ML estimates for known or invented materials (not calculations).

* Tl2YAuSe3 (Cmm2, orthorhombic): ML-HSE predicted band gap with spin-orbit coupling 1.02 eV
* RbHfNp2S4 (Cmcm, orthorhombic): ML-r²SCAN predicted band gap with spin-orbit coupling 0.00 eV
* Mg6AuAl2 (P-62m, hexagonal): ML-r²SCAN predicted band gap with spin-orbit coupling 0.00 eV
* SrBiOF3 (P21/c): ML-GW (G0W0@r2SCAN) predicted band gap with spin-orbit coupling 5.72 eV
* Mg5Sc3CuNi3Ir7 (Cmmm, orthorhombic): ML-r²SCAN predicted band gap with spin-orbit coupling 0.00 eV
* BaNi2S2 (I4/mmm, tetragonal): ML-r²SCAN predicted band gap with spin-orbit coupling 0.00 eV
* Y4SnN3 (P63/mmc): ML-HSE predicted band gap with spin-orbit coupling 0.00 eV
* Ca27Mn4SnS32 (Cmmm, orthorhombic): ML-r2SCAN+U predicted band gap with spin-orbit coupling 1.64 eV
* BaLaBi2S6 (P21/c, monoclinic): ML-r2SCAN+rVV10 predicted band gap with spin-orbit coupling 0.72 eV
* K3Mg2SnO6 (C2/m, monoclinic): ML-r²SCAN predicted band gap with spin-orbit coupling 0.00 eV
* Cu2IrAs (Amm2, orthorhombic): ML-r²SCAN predicted band gap with spin-orbit coupling 0.00 eV
* Hg3ZrTe2Br6 (P21/c, monoclinic): ML-r2SCAN+rVV10 predicted band gap with spin-orbit coupling 2.33 eV